crystal  symmetry  case  method  total energy change on exchanging the positions of two nearby atoms [eV]
LiNiOF2  P21/c, monoclinic  Ni_Li–Li_Ni double antisite, charge: 0  ML-r²SCAN  1.14
ZrVSi  Pnma, orthorhombic  paired V-on-Zr and Zr-on-V antisites, charge: 0  ML-r²SCAN  1.97
AcBiOS2  P4/nmm, tetragonal  Ac_Bi–Bi_Ac double antisite, charge: 0  ML-r²SCAN  0.76
Si2(CN2)N2  Aea2, orthorhombic  C_N–N_C double antisite, charge: 0  ML-r²SCAN  2.82
Mg31HgSe31  P4mm, tetragonal  Hg_Mg–Mg_Hg double antisite, charge: 0  ML-r2SCAN+rVV10  -0.27
Li3NbO3  Pnma, orthorhombic  Li_Nb–Nb_Li double antisite, charge: 0  ML-r²SCAN  3.11
GaAlN2  P-4m2, tetragonal  Al_Ga–Ga_Al double antisite, charge: 0  ML-r²SCAN  -0.03
MgAs  Pbca, orthorhombic  As_Mg–Mg_As double antisite, charge: 0  ML-r²SCAN  3.18
LaMg2Al2  I4/mmm, tetragonal  Mg_Al–Al_Mg double antisite, charge: 0  ML-r²SCAN  0.71
YCa4In  F-43m, cubic  Ca_In–In_Ca double antisite, charge: 0  ML-r²SCAN  1.18
YGe2  P6222, hexagonal  Ge_Y–Y_Ge double antisite, charge: 0  ML-r²SCAN  3.34
ZrPd5Sn  P4/mmm, tetragonal  Zr_Sn–Sn_Zr double antisite, charge: 0  ML-r²SCAN  0.94
SnN2  Pbam, orthorhombic  N_Sn–Sn_N double antisite, charge: 0  ML-r2SCAN+rVV10  6.17
Hf2ZrZn3Ga3  C2/m, monoclinic  Ga_Zn–Zn_Ga double antisite, charge: 0  ML-r²SCAN  0.25
Ca4SnAs4  P212121, orthorhombic  Sn_Ca–Ca_Sn double antisite, charge: 0  ML-r2SCAN+rVV10  2.13
Li2Mo3Se4  R-3  Mo and Li on each other's sites, charge: 0  ML-r2SCAN+rVV10  3.22
Tc2MnBe16  R3m, rhombohedral  Be_Mn–Mn_Be double antisite, charge: 0  ML-r²SCAN  -0.18
La8Sn2Si  C2/m, monoclinic  Sn_Si–Si_Sn double antisite, charge: 0  ML-r²SCAN  -0.01
SrAl4  I4/mmm, tetragonal  Al_Sr–Sr_Al double antisite, charge: 0  ML-r²SCAN  3.79
Y2Se3 (yttrium(III) selenide)  C2/m, monoclinic  Y_Se–Se_Y double antisite, charge: 0  ML-r2SCAN+rVV10  8.71
stannite Cu2HgSnS4  -  Cu_Hg–Hg_Cu double antisite, charge: 0  ML-r²SCAN  0.26
Ca3Ta4Ga4  I-43m, cubic  Ga_Ta–Ta_Ga double antisite, charge: 0  ML-r²SCAN  1.35
ScPdIn2  Cmcm, orthorhombic  In_Pd–Pd_In double antisite, charge: 0  ML-r²SCAN  1.09
Cu2CTe3  P3121  C and Cu on each other's sites, charge: 0  ML-r²SCAN  3.31